formula & space group & method & spectral width of the hyperbolic regime [eV] \\
\hline
Ba12Ca8As4Ir3Rh & R-3m & ML-DFT (r2SCAN) & 0.00 \\